Properties predicted by machine learning (not calculations)

Calculations on monoclinic Cd₆In₃Te₄As₃Se₂ (Cm) with ML-r2SCAN+rVV10 yield a bulk modulus of 48 GPa.